Task: estimate the ML-PBEsol with spin–orbit coupling result for hexagonal Ta5GeSb3 (space group P6_3/mcm, #193).
Answer: ρ(300 K) 86 uOhm cm

Task: estimate the ML-DFT-r2SCAN result for tetragonal Hg2TeSe (space group P-4m2, #115).
Answer: ρ(300 K) 74 uOhm cm

Q: What does ML-DFT-r2SCAN give for MgRe2Si2 (space group I4/mmm)?
A: The ρ(300 K) is 30 uOhm cm.

Q: What does ML-DFT-PBEsol give for monoclinic GdNi2Y2C (space group C2/m, #12)?
A: The ρ(300 K) is 65 uOhm cm.

Q: What does ML-DFT-r2SCAN give for tetragonal Mg2Co5SiB2 (space group P4/mbm, #127)?
A: The ρ(300 K) is 13 uOhm cm.

Q: What does ML-DFT-r2SCAN give for monoclinic Li6Mn5Sr (space group C2/m, #12)?
A: The ρ(300 K) is 62 uOhm cm.

Task: estimate the ML-DFT-r2SCAN result for Ti5Si4TeSe (space group Pmc21).
Answer: ρ(300 K) 32 uOhm cm

Q: What does ML-DFT-r2SCAN give for tetragonal Zr7Ti2VGe6 (space group P-4m2, #115)?
A: The ρ(300 K) is 72 uOhm cm.

Q: What does ML-DFT-r2SCAN give for Hf2ZrC3 (space group P-3m1)?
A: The ρ(300 K) is 14 uOhm cm.

Task: estimate the ML-DFT-PBEsol result for orthorhombic SrZnNiSn3 (space group Pmmm, #47).
Answer: ρ(300 K) 30 uOhm cm

Task: estimate the ML-PBEsol with spin–orbit coupling result for FeSi-type ZrSb.
Answer: ρ(300 K) 22 uOhm cm

Q: What does ML-PBEsol with spin–orbit coupling give for orthorhombic Ce2ZrNb10N7 (space group Immm, #71)?
A: The ρ(300 K) is 53 uOhm cm.

Q: What does ML-DFT-r2SCAN give for monoclinic GaCo5IrRhS12 (space group C2/m, #12)?
A: The ρ(300 K) is 90 uOhm cm.

Task: estimate the ML-DFT-r2SCAN result for trigonal Zr2Co5Si3Ir6 (space group P3m1, #156).
Answer: ρ(300 K) 60 uOhm cm

Q: What does ML-DFT-r2SCAN give for tetragonal Gd2CdGe2 (space group P4/mbm, #127)?
A: The ρ(300 K) is 52 uOhm cm.

Task: estimate the ML-DFT-r2SCAN result for Zr2PN (space group P23).
Answer: ρ(300 K) 40 uOhm cm